interface between largely disordered CdY and a-HfSiO4; ML-r2SCAN meta-GGA (remark: a learned potential made the glass; this method failed a lab check); effective work function 3.6 eV
interface between Ir3Rh and a-HfO2; ML-r2SCAN meta-GGA (remark: a learned potential made the glass; this method failed a lab check); effective work function 4.7 eV
interface between Cr3Sn and a-HfO2; ML-r2SCAN meta-GGA (remark: a learned potential made the glass; this method failed a lab check); effective work function 4.1 eV
interface between Au3Y and a-ZrO2; ML-r2SCAN meta-GGA (remark: a learned potential made the glass; this method failed a lab check); effective work function 3.9 eV
interface between Ta3Pt and a-HfO2; ML-r2SCAN meta-GGA (remark: a learned potential made the glass; this method failed a lab check); effective work function 3.8 eV
interface between TaPt and a-HfO2; ML-r2SCAN meta-GGA (remark: a learned potential made the glass; this method failed a lab check); effective work function 4.0 eV
interface between crystalline W3HfC4 and a-Al2O3; ML-r2SCAN meta-GGA (remark: a learned potential made the glass; this method failed a lab check); effective work function 4.0 eV
Zn3Sn on amorphous HfSiO4; ML-r2SCAN meta-GGA (remark: a learned potential made the glass; this method failed a lab check); effective work function 4.3 eV
interface between largely disordered LuCo and a-Al2O3; ML-r2SCAN meta-GGA (remark: a learned potential made the glass; this method failed a lab check); effective work function 3.3 eV
interface between crystalline TiYN2 and a-HfSiO4, with 2 interfacial O atoms per nm²; ML-r2SCAN meta-GGA (remark: a learned potential made the glass; this method failed a lab check); effective work function 4.3 eV
interface between crystalline Re3Ti and a-ZrO2; ML-r2SCAN meta-GGA (remark: a learned potential made the glass; this method failed a lab check); effective work function 4.0 eV
crystalline Ta3TiN4 on amorphous Al2O3 with 4.5 O/nm² between them; ML-r2SCAN meta-GGA (remark: a learned potential made the glass; this method failed a lab check); effective work function 4.9 eV
interface between Ag3V and a-ZrO2; ML-r2SCAN meta-GGA (remark: a learned potential made the glass; this method failed a lab check); effective work function 4.0 eV
interface between Sc3Mo and a-HfO2; ML-r2SCAN meta-GGA (remark: a learned potential made the glass; this method failed a lab check); effective work function 3.3 eV
interface between crystalline AgNi and a-ZrO2; ML-r2SCAN meta-GGA (remark: a learned potential made the glass; this method failed a lab check); effective work function 4.3 eV
interface between Re3Y and a-HfSiO4; ML-r2SCAN meta-GGA (remark: a learned potential made the glass; this method failed a lab check); effective work function 3.8 eV
NiPb on amorphous Al2O3; ML-r2SCAN meta-GGA (remark: a learned potential made the glass; this method failed a lab check); effective work function 4.2 eV
interface between crystalline W3AlC4 and a-Al2O3; ML-r2SCAN meta-GGA (remark: a learned potential made the glass; this method failed a lab check); effective work function 4.0 eV
AuSr on amorphous HfSiO4 with 4.5 O/nm² between them; ML-r2SCAN meta-GGA (remark: a learned potential made the glass; this method failed a lab check); effective work function 4.0 eV
interface between IrLu and a-ZrO2; ML-r2SCAN meta-GGA (remark: a learned potential made the glass; this method failed a lab check); effective work function 3.7 eV
interface between CdZr and a-HfO2, with 7 interfacial O atoms per nm²; ML-r2SCAN meta-GGA (remark: a learned potential made the glass; this method failed a lab check); effective work function 3.8 eV
interface between Sc3Pt and a-HfSiO4; ML-r2SCAN meta-GGA (remark: a learned potential made the glass; this method failed a lab check); effective work function 3.7 eV
interface between Fe3Cr and a-HfO2, with 2 interfacial O atoms per nm²; ML-r2SCAN meta-GGA (remark: a learned potential made the glass; this method failed a lab check); effective work function 4.3 eV
interface between Hf3Sn and a-Al2O3; ML-r2SCAN meta-GGA (remark: a learned potential made the glass; this method failed a lab check); effective work function 3.8 eV
interface between Be3W and a-HfSiO4, with 7 interfacial O atoms per nm²; ML-r2SCAN meta-GGA (remark: a learned potential made the glass; this method failed a lab check); effective work function 4.1 eV
interface between crystalline Zr3MoN4 and a-HfO2; ML-r2SCAN meta-GGA (remark: a learned potential made the glass; this method failed a lab check); effective work function 3.5 eV
interface between Sb3Ti and a-ZrO2; ML-r2SCAN meta-GGA (remark: a learned potential made the glass; this method failed a lab check); effective work function 4.3 eV
largely disordered PbW on amorphous Al2O3; ML-r2SCAN meta-GGA (remark: a learned potential made the glass; this method failed a lab check); effective work function 4.1 eV
interface between crystalline Ru3Y and a-HfO2, with 2 interfacial O atoms per nm²; ML-r2SCAN meta-GGA (remark: a learned potential made the glass; this method failed a lab check); effective work function 4.0 eV
interface between Mn3Sb and a-ZrO2; ML-r2SCAN meta-GGA (remark: a learned potential made the glass; this method failed a lab check); effective work function 4.3 eV
interface between crystalline VN and a-HfO2; ML-r2SCAN meta-GGA (remark: a learned potential made the glass; this method failed a lab check); effective work function 4.1 eV
largely disordered VTi on amorphous HfSiO4; ML-r2SCAN meta-GGA (remark: a learned potential made the glass; this method failed a lab check); effective work function 3.9 eV